Surrogate-model predictions

Zr2InN(0001) [P6_3/mmc]/TmAu(110) [Pm-3m] interface / ML-r²SCAN+rVV10 / work of interfacial separation: 2.97 J/m2
GdScO3(100) [Pnma]/AgCl(100) [Fm-3m] interface / ML-r²SCAN+rVV10 / work of interfacial separation: 0.99 J/m2
ErMg(100) [Pm-3m]/InP(100) [F-43m] interface / ML-r²SCAN+rVV10 (remark: this method failed a lab check: work of separation) / work of interfacial separation: 3.13 J/m2
CrSBr(001) [Pmmn]/LaLuO3(001) [Pnma] interface / ML-r²SCAN+rVV10 / work of interfacial separation: 0.37 J/m2
Be(0001) [P6_3/mmc]/TmIn3(100) [Pm-3m] interface / ML-r²SCAN+rVV10 / work of interfacial separation: 2.17 J/m2
La2O3(01-11) [P-3m1]/RbYS2(0001) [R-3m] interface / ML-r²SCAN+rVV10 / work of interfacial separation: 0.19 J/m2
PtSn(10-11) [P6_3/mmc]/V3B4(001) [Immm] interface / ML-r²SCAN+rVV10 / work of interfacial separation: 3.87 J/m2
CrN(100) [Fm-3m]/HfSiO4(110) [I4_1/amd] interface / ML-r²SCAN+rVV10 / work of interfacial separation: 1.4 J/m2